Surrogate-model predictions

Fm-3m Li2O(111) on I-42m Cu2CdSnTe4(103) by surrogate r2SCAN+rVV10 → work of separation (WoS) 0.27 J/m²
Pm3̄m YPt₃(110)/R3̄m KSmS₂(101̄4) by surrogate r2SCAN+rVV10 (remark: this method failed a lab check: work of separation) → work of separation (WoS) 1.78 J/m²
P6̄m2 WN(101̄0)/Pbcm TlF(100) by surrogate r2SCAN+rVV10 (remark: this method failed a lab check: work of separation) → work of separation (WoS) 0.48 J/m²
P6/mmm ScB₂(0001)/P6₃/mmc Pt₂B(0001) by surrogate r2SCAN+rVV10 → work of separation (WoS) 4.97 J/m²
P4₂/nmc Nb₄O₅(100)/F4̄3m ZnSe(110) by surrogate r2SCAN+rVV10 (remark: this method failed a lab check: work of separation) → work of separation (WoS) 1.78 J/m²
Pnma PtSi(100) on P4/mmm NbRu(101) by surrogate r2SCAN+rVV10 → work of separation (WoS) 3.95 J/m²
interface between La(111) and RuB₂(110) (ruthenium diboride type) by surrogate r2SCAN+rVV10 (remark: this method has passed no lab check, and failed one on pairs that react) → interfacial cleavage energy 3.06 J/m²
P42/mnm Ti2N(210) on Fm-3m CaF2(110) by surrogate r2SCAN+rVV10 (remark: this method failed a lab check: work of separation) → work of separation (WoS) 0.91 J/m²
Fm3̄m Rh(100)/Pm3̄m LaAlO₃(110) by surrogate r2SCAN+rVV10 (remark: this method failed a lab check: work of separation) → work of separation (WoS) 1.78 J/m²
Fm-3m Rh2P(111) on Pmmm KAuO2(011) by surrogate r2SCAN+rVV10 (remark: this method failed a lab check: work of separation) → work of separation (WoS) 0.97 J/m²
P6₃/mcm Zr₅Ge₃(101̄0)/P6/mmm LaZn₅(101̄0) by surrogate r2SCAN+rVV10 → work of separation (WoS) 3.06 J/m²
Pnma TiSi(110)/Fm3̄m YN(100) by surrogate r2SCAN+rVV10 (remark: this method failed a lab check: work of separation) → work of separation (WoS) 1.4 J/m²
Co(0001) on Si-ended Ti3SiC2(0001) (312 MAX structure) by surrogate r2SCAN+rVV10 (remark: this method has passed no lab check, and failed one on pairs that react) → interfacial cleavage energy 4.44 J/m²
Im3̄m Cr(110)/Cmcm NbB(010) by surrogate r2SCAN+rVV10 → work of separation (WoS) 3.93 J/m²
P4₂/mmc PtS(101)/P2₁/m ZrS₃(001) by surrogate r2SCAN+rVV10 → work of separation (WoS) 0.41 J/m²
F4̄3m AlAs(111)B/P3̄m1 Nd₂O₂S(0001) by surrogate r2SCAN+rVV10 → work of separation (WoS) 1.39 J/m²
Fd-3m YNi2(111) on I-42m Cu2HgSiTe4(001) by surrogate r2SCAN+rVV10 (remark: this method failed a lab check: work of separation) → work of separation (WoS) 2.57 J/m²
Fm-3m Co2FeGa(100) on Pnma Nb2C(011) by surrogate r2SCAN+rVV10 → work of separation (WoS) 3.77 J/m²
Cmcm Nb₂B₃(010)/F4̄3m LiZnN(110) by surrogate r2SCAN+rVV10 (remark: this method failed a lab check: work of separation) → work of separation (WoS) 3.39 J/m²
Pm3̄m ZrRh₃(111)/Pnma BaCO₃(001) by surrogate r2SCAN+rVV10 (remark: this method failed a lab check: work of separation) → work of separation (WoS) 0.69 J/m²
P6₃mc AlN(0001)A/P6₃/mmc GaS(0001) by surrogate r2SCAN+rVV10 → work of separation (WoS) 0.62 J/m²
P63/mmc Ti3AlC2(0001) on P6/mmm TaB2(0001) by surrogate r2SCAN+rVV10 → work of separation (WoS) 7.22 J/m²
I4/mmm NbGa₃(101)/P2₁/m In₆S₇(001) by surrogate r2SCAN+rVV10 (remark: this method failed a lab check: work of separation) → work of separation (WoS) 1.63 J/m²
P4₁2₁2 Ti₅Si₄(101)/F4̄3m CdTe(110) by surrogate r2SCAN+rVV10 (remark: this method failed a lab check: work of separation) → work of separation (WoS) 1.53 J/m²
Pnma CoB(001)/Pnma BaI₂(100) by surrogate r2SCAN+rVV10 (remark: this method failed a lab check: work of separation) → work of separation (WoS) 0.93 J/m²
interface between Ba(110) and Pd₂Si(0001) (Fe2P type) by surrogate r2SCAN+rVV10 (remark: this method has passed no lab check, and failed one on pairs that react) → interfacial cleavage energy 2.02 J/m²
R3̄m Y₂C(101̄4)/Pm3̄n Nb₃Sn(100) by surrogate r2SCAN+rVV10 → work of separation (WoS) 2.66 J/m²
Pnma Ni₂Si(001)/P6₃/mmc Ti₃Al(0001) by surrogate r2SCAN+rVV10 → work of separation (WoS) 4.43 J/m²
P-62m Pd2Si(11-21) on I-42d CuInTe2(110) by surrogate r2SCAN+rVV10 (remark: this method failed a lab check: work of separation) → work of separation (WoS) 1.17 J/m²
Pm3̄n V₃Si(100)/Pm3̄m SrMg(100) by surrogate r2SCAN+rVV10 → work of separation (WoS) 2.26 J/m²
I4/mmm SrGa4(101) on R-3m SnSb2Te4(0001) by surrogate r2SCAN+rVV10 (remark: this method failed a lab check: work of separation) → work of separation (WoS) 0.81 J/m²
Fm3̄m Cu(100)/Cmc2₁ K₂Se₃(010) by surrogate r2SCAN+rVV10 (remark: this method failed a lab check: work of separation) → work of separation (WoS) 1.91 J/m²